Estimates for ideal, clean interfaces

Formula	Theory	Remark	Work of separation [J/m²]
WB(001) with a V₃Sb(100) overlayer	ML-r²SCAN+rVV10	-	4.13
GaAs(111)A with a BeTe(111)A overlayer	ML-r²SCAN+rVV10	-	1.21
Xe(110) with a PtAs₂(110) overlayer	ML-r²SCAN+rVV10	-	0.25
K₂Se(111) with a hexagonal NbN(101̄0) overlayer	ML-r²SCAN+rVV10	this method failed a lab check: work of separation	0.48